Properties predicted by machine learning for materials that may not exist (not calculations):

Task: estimate the ML-r2SCAN+rVV10 with HSE06 band edges result for single-layer GaSe supported on NiSi2(110) (remark: this method failed a lab check).
Answer: φ_Bn 1.31 eV

Task: estimate the ML-r2SCAN+rVV10 with HSE06 band edges result for single-layer ZrS3 supported on Rh(111) (remark: this method failed a lab check).
Answer: φ_Bn 0.34 eV

Q: What does ML-r2SCAN+rVV10 with HSE06 band edges give for monolayer HfSe2 on 1T-TaSe2 (remark: this method failed a lab check)?
A: The φ_Bn is 0.32 eV.

Task: estimate the ML-r2SCAN+rVV10 with HSE06 band edges result for monolayer GeSe on Ni(110) (remark: this method failed a lab check).
Answer: φ_Bn 0.96 eV

Task: estimate the ML-r2SCAN+rVV10 with HSE06 band edges result for single-layer PtTe2 supported on Sb(01-12) (remark: this method failed a lab check).
Answer: φ_Bn 0.56 eV

Task: estimate the ML-r2SCAN+rVV10 with HSE06 band edges result for monolayer SnS2 on Cu(100) (remark: this method failed a lab check).
Answer: φ_Bn 0.47 eV

Task: estimate the ML-r2SCAN+rVV10 with HSE06 band edges result for single-layer arsenene supported on Ti(10-11) (remark: this method failed a lab check).
Answer: φ_Bn 1.26 eV

Q: What does ML-r2SCAN+rVV10 with HSE06 band edges give for single-layer GaSe supported on Ir(110) (remark: this method failed a lab check)?
A: The φ_Bn is 0.99 eV.